Machine-learning estimates (not calculations)

Q: What does ML-r2SCAN+rVV10 give for amorphous C92N4Al4 at 2.926 g/cm³ (remark: a learned potential made the glass)?
A: The ΔE_f is 0.56 eV/atom.

Q: What does ML-r2SCAN+rVV10 give for InTeS glass (atomic ratio In:Te:S = 12:12:76) (remark: a learned potential made the glass)?
A: The ΔE_f is -0.09 eV/atom.

Task: estimate the ML-r2SCAN+rVV10 result for amorphous Si64B30Pb6 oxide (remark: a learned potential made the glass).
Answer: ΔE_f -2.79 eV/atom

Q: What does ML-r2SCAN+rVV10 give for AsTeSe glass (atomic ratio As:Te:Se = 20:51:29) (remark: a learned potential made the glass)?
A: The ΔE_f is 0.07 eV/atom.

Q: What does ML-r2SCAN+rVV10 give for amorphous P78Si22 oxide (remark: a learned potential made the glass)?
A: The ΔE_f is -2.36 eV/atom.

Q: What does ML-r2SCAN+rVV10 give for In13.1Sn12.3Ga8.5Zn4.6O61.5 glass (remark: a learned potential made the glass)?
A: The ΔE_f is -1.80 eV/atom.

Task: estimate the ML-r2SCAN+rVV10 result for Zn24.2Ga11.7In9O55.2 glass (remark: a learned potential made the glass).
Answer: ΔE_f -1.72 eV/atom

Q: What does ML-r2SCAN+rVV10 give for Si20Ge13.3O66.7 glass (remark: a learned potential made the glass)?
A: The ΔE_f is -2.47 eV/atom.